# Predictions of a model fitted to DFT for materials that may not exist (not first-principles results)

Within ML-r2SCAN+rVV10, Pb₂SrO₂Cl₂ (C2/m) is found to have a hole effective mass m_p* of 2.57 m_0.

Within ML-r2SCAN+U, the (110) surface plane of YAs₁₅O₂₄ (Pm) is found to have a surface energy of 0.21 J/m².

The (011) surface plane of Ag₂BaP₄ (Fddd) was studied in ML-r²SCAN, where its surface energy equals 0.56 J/m².

Within ML-HSE06, NaAgCd2F6 (Pmc21) is found to have a predicted bandgap of 3.37 eV.